Estimates, from a fitted model

# ML-estimated bandgap [eV]; ML-estimated volume per atom [Å³]; ML-estimated modulus of elasticity [GPa]
Na8SiO6 4.00 13.47 69
Cu0.17Ni0.83O (Fm-3m, no. 225) 2.72 9.23 210
Ce0.93Lu0.07O2 (Fm-3m, no. 225) 3.15 13.23 220
Na3Ce2Ta6SeN13 1.58 13.13 230
AgP14.3As0.7 1.40 20.8 56
Ag0.98Cu0.02BiS2 0.94 23.1 43
Bi0.2Sb1.8O3 3.01 16.50 59
Gd1.92Y0.08Ti2S2O5 1.86 15.06 160
TbAgSe2 1.69 24.8 63
LuLiS2 3.70 19.77 90
HfTl2PbO4 2.46 18.30 53
Sr2Ba(ClO)2 5.26 22.6 67
BaCuYSe3 2.01 25.6 68
Na2MnMoPd3O8 1.45 12.78 90
Sr0.8Ba0.2CN2 4.24 16.00 50
K2Cu3(SO3)4 2.91 14.49 38
Ba2GeO2S2 3.79 22.1 60
Cd0.97Cu0.03S 2.38 24.6 49
InP0.83Sb0.17 (F-43m, no. 216) 0.95 26.8 78
Cs2MoBr2Cl4 1.63 31.1 17
Ti0.72Hf0.28O2 3.34 10.89 230
WSe1.4O0.6 1.47 18.20 100
RbHoS0.5Se1.5 3.21 29.2 64
Ca0.05Zn0.95HN 2.88 11.19 90